Estimates for ideal, clean interfaces

beryllium telluride (110) on a potassium phosphide (10-10) substrate by ML-predicted r2SCAN+rVV10 → separation work 0.37 J m⁻²
trimolybdenum silicide (100) on a molybdenum disilicide (001) substrate by ML-predicted r2SCAN+rVV10 → separation work 4.23 J m⁻²